Estimated by a model fitted to DFT

ML-estimated DFT-HSE06 run on indium gallium zinc oxide [P2/m], substitutional antimony on the zinc site next to substitutional tungsten on the indium site, an ordered alloy (remark: shallow levels aren't counted) finished: transition level (4+/3+) above E_v = 1.77 eV
surrogate DFT-HSE06 run on gallium mononitride, substitutional carbon on the gallium site next to substitutional sodium on the gallium site (remark: shallow levels aren't counted) finished: double donor level (2+/1+) above E_v = 0.02 eV
ML-estimated DFT-HSE06 run on α-Al2O3 [R-3c], Sn on Al's site next to a vacancy of O (remark: shallow levels aren't counted) finished: donor level (1+/0) above E_v = 5.61 eV
surrogate DFT-HSE06 run on HfZrO4 [Pc], Al on Zr's site next to interstitial Cr, an ordered alloy (remark: shallow levels aren't counted) finished: donor level (1+/0) above E_v = 3.22 eV
ML-estimated DFT-HSE06 run on C [Fd-3m], Te on C's site next to interstitial H (remark: shallow levels aren't counted) finished: acceptor level (0/1−) above E_v = 4.9 eV
surrogate DFT-HSE06 run on CuAu-I ordered In0.5Ga0.5As [P-4m2], substitutional silver on the indium site next to substitutional tin on the indium site, an ordered alloy (remark: shallow levels aren't counted) finished: acceptor level (0/1−) above E_v = 0.18 eV
surrogate DFT-HSE06 run on 2H-tungsten(IV) selenide [P63/mmc], substitutional phosphorus on the selenium site next to substitutional silicon on the tungsten site (remark: shallow levels aren't counted) finished: acceptor level (0/1−) above E_v = 0.23 eV
ML-DFT-HSE06 run on magnesium monoxide, substitutional scandium on the magnesium site next to beryllium at an interstitial site (remark: shallow levels aren't counted) finished: donor level (1+/0) above E_v = 6.04 eV
ML-DFT-HSE06 run on monoclinic zirconium(IV) oxide, substitutional germanium on the zirconium site next to potassium at an interstitial site (remark: shallow levels aren't counted) finished: transition level (1+/1−) above E_v = 3.55 eV
ML-DFT-HSE06 run on bixbyite yttrium sesquioxide, substitutional iodine on the oxygen site next to substitutional lanthanum on the yttrium site (remark: shallow levels aren't counted) finished: triple donor level (3+/2+) above E_v = 0.54 eV
ML-DFT-HSE06 run on elemental silicon, silver at a substitutional site next to tin at a substitutional site (remark: shallow levels aren't counted) finished: acceptor level (0/1−) above E_v = 0.77 eV
surrogate DFT-HSE06 run on monoclinic hafnium(IV) oxide, substitutional lanthanum on the hafnium site next to fluorine at an interstitial site (remark: shallow levels aren't counted) finished: donor level (1+/0) above E_v = 0.41 eV